{"compound": "monoclinic MgCaGe2O6", "space_group": "C2/c", "system": "for T = 300 K", "method": "ML-r²SCAN+U", "κ_L (isotopically pure) [W/(m·K)]": 6}
{"compound": "monoclinic CuSc6DyS11", "space_group": "C2/m", "method": "ML-r2SCAN", "isotopically pure average lattice thermal conductivity at room temperature (r2SCAN, BTE) [W/(m·K)]": 2.3}
{"compound": "Cs3VTe3S", "space_group": "R3m", "system": "temperature: 300", "method": "ML-r²SCAN+rVV10", "isotopically pure average lattice thermal conductivity at room temperature (r2SCAN, BTE) [W/(m·K)]": 0.29}
{"compound": "monoclinic RhCoHf2As2", "space_group": "Pm", "system": "temperature: 300", "method": "ML-r2SCAN", "isotopically pure average lattice thermal conductivity at room temperature (r2SCAN, BTE) [W/(m·K)]": 12}
{"compound": "triclinic C16H16NO2Ru", "space_group": "P-1", "system": "temperature: 300", "method": "ML-r2SCAN", "isotopically pure average lattice thermal conductivity at room temperature (r2SCAN, BTE) [W/(m·K)]": 1.6}
{"compound": "HfMgSn3C3N2", "space_group": "P-1", "method": "ML-r2SCAN", "isotopically pure average lattice thermal conductivity at room temperature (r2SCAN, BTE) [W/(m·K)]": 13}
{"compound": "tetragonal InFeTeO6", "space_group": "P42nm", "system": "for T = 300 K", "method": "ML-r²SCAN+U", "κ_L (isotopically pure) [W/(m·K)]": 15}
{"compound": "tetragonal ordered CdSe0.2S0.8", "space_group": "I-4m2", "system": "for T = 300 K", "method": "ML-r2SCAN", "κ_L (isotopically pure) [W/(m·K)]": 7}
{"compound": "triclinic CaPF7", "space_group": "P-1", "system": "for T = 300 K", "method": "ML-r2SCAN", "κ_L (isotopically pure) [W/(m·K)]": 1.4}
{"compound": "rhombohedral ZrNbAs3O12", "space_group": "R3c", "system": "for T = 300 K", "method": "ML-r2SCAN", "κ_L (isotopically pure) [W/(m·K)]": 1.2}
{"compound": "Bi2GeS5", "space_group": "P-1", "system": "at 300 K", "method": "ML-r²SCAN+rVV10", "κ_L (isotopically pure) [W/(m·K)]": 0.8}
{"compound": "triclinic CuSi2Te3AuSe", "space_group": "P1", "system": "for T = 300 K", "method": "ML-r²SCAN+rVV10", "κ_L (isotopically pure) [W/(m·K)]": 0.7}
{"compound": "rhombohedral LaSrON", "space_group": "R3m", "system": "for T = 300 K", "method": "ML-r2SCAN", "κ_L (isotopically pure) [W/(m·K)]": 6}
{"compound": "orthorhombic AsLaF4", "space_group": "Pnma", "system": "temperature: 300", "method": "ML-r2SCAN", "isotopically pure average lattice thermal conductivity at room temperature (r2SCAN, BTE) [W/(m·K)]": 1.4}
{"compound": "monoclinic AcCeRb2S4", "space_group": "P2/m", "system": "temperature: 300", "method": "ML-r²SCAN+rVV10", "isotopically pure average lattice thermal conductivity at room temperature (r2SCAN, BTE) [W/(m·K)]": 2.7}
{"compound": "trigonal Sn2Cr7Ga2Zn2Ba2O22", "space_group": "P-3m1", "system": "for T = 300 K", "method": "ML-r²SCAN+U", "κ_L (isotopically pure) [W/(m·K)]": 6}
{"compound": "monoclinic Zn3P2PdSe10O6", "space_group": "P21/c", "system": "temperature: 300", "method": "ML-r2SCAN", "isotopically pure average lattice thermal conductivity at room temperature (r2SCAN, BTE) [W/(m·K)]": 0.8}
{"compound": "LaSbO4", "space_group": "P21/c", "system": "at 300 K", "method": "ML-r2SCAN", "κ_L (isotopically pure) [W/(m·K)]": 3}
{"compound": "triclinic Zn11Sc2Sr2P12", "space_group": "P-1", "system": "for T = 300 K", "method": "ML-r2SCAN", "κ_L (isotopically pure) [W/(m·K)]": 2.2}
{"compound": "monoclinic Sc6Sm4Ca3Sr2O20", "space_group": "P21", "method": "ML-r2SCAN", "isotopically pure average lattice thermal conductivity at room temperature (r2SCAN, BTE) [W/(m·K)]": 2.2}
{"compound": "monoclinic Zn10Mg5Te9S6", "space_group": "Cc", "system": "for T = 300 K", "method": "ML-r²SCAN+rVV10", "κ_L (isotopically pure) [W/(m·K)]": 7}
{"compound": "triclinic Hf2ZnO5", "space_group": "P-1", "method": "ML-r2SCAN", "isotopically pure average lattice thermal conductivity at room temperature (r2SCAN, BTE) [W/(m·K)]": 4}
{"compound": "triclinic Hg2Se3", "space_group": "P-1", "system": "for T = 300 K", "method": "ML-r2SCAN", "κ_L (isotopically pure) [W/(m·K)]": 0.5}
{"compound": "tetragonal Sr5TePo4", "space_group": "I-4m2", "method": "ML-r²SCAN+rVV10", "isotopically pure average lattice thermal conductivity at room temperature (r2SCAN, BTE) [W/(m·K)]": 3}